Estimated by a model fitted to DFT

- alpha-Al2O3 [R-3c, #167], Na(Al)-Ag(Al) associate: surrogate HSE06 (remark: shallow levels aren't counted) (4-/3-) defect level below the bottom of the conduction band 4.71 eV
- cuprite Cu2O [Pn-3m, #224], diffusion of interstitial Ni, 3+ charge state: ML-r2SCAN migration barrier 0.65 eV
- ZrHfO4 [Pc, #7], Mg(Zr)-La(Zr) associate, chemically ordered alloy: surrogate HSE06 (remark: shallow levels aren't counted) (+/2+) defect level above the top of the valence band 0.4 eV
- wurtzite GaN [P63mc], F on N's site next to Mo on Ga's site: estimated HSE06 pair binding energy (E_F = E_v + E_g/2, > 0 is attractive) -0.42 eV
- beta-Ga2O3, H(i)-Br(O) associate: surrogate HSE06 pair binding energy (neutral pair from neutral constituents, > 0 is attractive) -0.36 eV
- ferroelectric orthorhombic HfO2, Co(i)-Ti(Hf) associate: ML-predicted HSE06 pair binding energy ((Ti(Hf)–Co(i))⁺ from Ti(Hf)⁰ + Co(i)⁺, > 0 is attractive) 0.41 eV
- wurtzite AlN [P63mc, #186], V(Al)-I(N) associate: ML-estimated HSE06 (remark: shallow levels aren't counted) (0/+) defect level above the top of the valence band 2.11 eV
- bixbyite In2O3 [Ia-3], interstitial Cu next to interstitial O: surrogate HSE06 (remark: shallow levels aren't counted) (-/0) defect level above the top of the valence band 2.38 eV
- monoclinic ZrO2, Ti(Zr)-Ta(Zr) associate: surrogate HSE06 pair binding energy (neutral pair from neutral constituents, > 0 is attractive) 1.14 eV
- CaF2 [Fm-3m, #225], Ni(i)-N(F) associate: ML-estimated HSE06 pair binding energy ((N(F)–Ni(i))⁰ from N(F)⁻ + Ni(i)⁺, > 0 is attractive) 2.29 eV
- c-Si, Mn(i)-Cl(Si) associate: ML-estimated HSE06 pair binding energy (neutral pair from neutral constituents, > 0 is attractive) 1.85 eV
- BAs [F-43m], Cd migration by the vacancy mechanism, zinc-blende, on B's site, paired with a vacancy of B, charge -2: estimated r2SCAN migration barrier 3.76 eV
- zinc-blende GaAs [F-43m, #216], vacancy-assisted diffusion of substitutional Nb on Ga sites, 2- charge state: ML-HSE06 migration barrier 2.12 eV
- 4H-SiC, Cu(C)-As(Si) associate: estimated HSE06 (remark: shallow levels aren't counted) (-/0) defect level above the top of the valence band 1.63 eV
- alpha-quartz SiO2 [P3221], Ge on Si's site next to interstitial Cr: estimated HSE06 pair binding energy ((Ge(Si)–Cr(i))⁺ from Ge(Si)⁰ + Cr(i)⁺, > 0 is attractive) 0.24 eV
- zinc-blende CdTe [F-43m, #216], C(i)-Hf(Cd) associate: estimated HSE06 pair binding energy ((Hf(Cd)–C(i))²⁺ from Hf(Cd)²⁺ + C(i)⁰, > 0 is attractive) 0.4 eV